Estimated by a model fitted to DFT

## 4H-SiC, pair made of Si-site B and C-site As (BSi–AsC)
surrogate HSE06 results
pair binding energy for neutral defects (> 0 is attractive): 4.42 eV

## corundum Al2O3, C_i migration, charge state +2
ML-predicted r2SCAN results
migration barrier: 3.14 eV

## monoclinic HfO2 (P21/c, monoclinic), pair made of interstitial Fe and O-site S (Fe_i–S_O)
ML-estimated HSE06 results
remark: shallow levels aren't counted
acceptor level (0/−1) above Ev: 5.3 eV